Rough figures, taken from calculations and perturbed at random.

For a system consisting of interstitial Ga (Ga_i) diffusion in α-quartz silica (q = +3), the approximate r²SCAN upper bound on the 3D migration barrier is about 2.08 eV.
Note that the approximate HSE06 E_mig within the (0 0 1) plane for interstitial Ru (Ru_i) diffusion in 4H-silicon carbide (q = +2) is about 3.85 eV.
Within approximate r²SCAN, the solute-vacancy binding energy (positive = attractive) for Mg migration by the vacancy mechanism in Cu (Fm-3m, fcc, on Cu's site, paired with a vacancy of Cu) comes to about 0.12 eV.
The value we adopt for the approximate HSE06 energy of the highest-lying transition state in which the impurity atom moves of vacancy-assisted diffusion of substitutional S on O sites in wurtzite beryllium oxide (q = +2) is 0.79 eV.
The entry for Gd3Si5 on ZnSe(001) (remark: this method failed a lab check: a barrier's change between two contacts on one III–V crystal; this method failed a lab check: a barrier's change between two nitrides or other such compounds on Si or Ge; 4f levels left out) records the approximate r²SCAN with HSE06 band edges E_c − E_F at the interface as about 0.89 eV.
Checked the approximate HSE06 change in the band offsets of InAs relative to GaSb for substitutional B on the Ga site at the InAs/GaSb(001) interface (areal density 1.33 × 10¹⁴ cm⁻²) and got about 0.01 eV.
When sample 14 of the contact of amorphous Ti0.50Si0.50 on silicon with Si replaced by Ga at plane 4, site 4 (4 Si neighbours) is treated with approximate r²SCAN (VASP, relaxed), the change in n-type Schottky barrier height is about 0.5 eV.
If you need the dopant segregation energy referenced to the bulk for silicon contacted by amorphous Ti0.50Si0.50 (wide sample 1) with P in place of Si at site 8 of plane 5 (4 neighboring Si atoms), approximate HSE06 + SOC gives about -0.35 eV.
The approximate HSE06 result for the binding energy (energy cost of separating the pair) for H_i^{-} + H_i^{+} -> (H_i–H_i)^{0} of the H–H complex (H_i–H_i) in m-zirconia is 1.14 eV.
What does approximate HSE06 give for the binding energy (energy cost of separating the pair) for neutral defects of the Mg–vacancy complex (MgAl–VO) in theta-alumina (C2/m, no. 12)? about 3.18 eV.
Approximate r²SCAN predicts the unrelaxed work of separation for crystalline Ti3AlN4/a-HfO2 (remark: a learned potential made the glass) to be about 1.7 J m-2.
Approximate r²SCAN predicts the binding energy (energy cost of separating the pair) for H_i^{-} + H_i^{+} -> (H_i–H_i)^{0} for the H–H complex (H_i–H_i) in bixbyite yttrium oxide to be 0.67 eV.
Q: What is the approximate HSE06 (-/2-) level relative to the valence band maximum for the N–Sr complex (NO–SrLa) in rhombohedral lanthanum aluminate (R-3c, no. 167)? A: about 1.83 eV.
Checked the approximate r²SCAN Gibbs free energy of grain boundary segregation for Au alloyed with Be (T = 800 K) and got about -0.6 eV.
For the (0/-) level's depth below the conduction band minimum of the Mg–Y complex (MgHf–YHf) in HfZrO4 (HZO) (Pc, no. 7, ordered alloy structure) (remark: Mg_Hf–Y_Hf can rearrange into a lower defect), approximate HSE06 yields about 4.9 eV.
[approximate r²SCAN] The lowest energy found at a separation of 4.57 Å relative to the nearest-neighbor pair (charge state 0) for the F–Ga complex (FO–GaZr) in monoclinic zirconia is about 0.23 eV.
